Machine-learning estimates, not calculations

ML-predicted r2SCAN+rVV10 gives a hexagonal Be(10-11)/orthorhombic W2C(111) stack an interface separation energy of 4.06 J m-2.